| Formula | Space group | Theory | Remark | Highest-frequency Γ mode without LO–TO splitting [cm^-1] |
|---|---|---|---|---|
| Li2Ga7 | Cm | ML-DFT-r2SCAN | without LO-TO splitting | 357 |
| Ca7Cr4O16(AsO4)2 | P1 | ML-r²SCAN+U | without LO-TO splitting | 997 |
| Ca₄OCl₆ | P4̄2₁c | ML-r²SCAN0 | without LO-TO splitting | 445 |
| Y₂Al₂TeWO₁₂ | P3 | ML-DFT-PBEsol | without LO-TO splitting | 816 |
| C₅H₄MgN₂O₅ | P2₁ | ML-r²SCAN+rVV10 | without LO-TO splitting | 3588 |
| Ca₂Ag₂IrO₆ | C2/m | ML-DFT-r2SCAN | without LO-TO splitting | 686 |
| Cu₆RuWSe₂IO₁₄ | Pmmn | ML-r²SCAN+rVV10 | without LO-TO splitting | 867 |
| V₃Te | Pm3̄n | ML-DFT-r2SCAN | without LO-TO splitting | 298 |
| Sr3Y(GaO3)3 | R-3 | ML-DFT-r2SCAN | without LO-TO splitting | 789 |
| ZnSeO3 | Pbca | ML-DFT-r2SCAN | without LO-TO splitting | 855 |
| SrMg₂Sb₂O₈ | I4₁cd | ML-DFT-r2SCAN | without LO-TO splitting | 789 |
| ordered Ti₀.₂₅Zr₀.₇₅O₂ | P1̄ | ML-DFT-r2SCAN | without LO-TO splitting | 781 |
| Ba14PdCl7O9F9 | P-1 | ML-r²SCAN+rVV10 | without LO-TO splitting | 615 |
| Sc2SeO6 | P321 | ML-r²SCAN+U | without LO-TO splitting | 784 |
| NpNd₆O₁₂ | R3̄ | ML-DFT-r2SCAN | without LO-TO splitting | 671 |
| BaSrTa₂O₇ | Immm | ML-DFT-r2SCAN | without LO-TO splitting | 870 |